Task: estimate the ML-r2SCAN+rVV10 result for NbW7Se16 (P-6m2).
Answer: ΔHf -0.63 eV atom⁻¹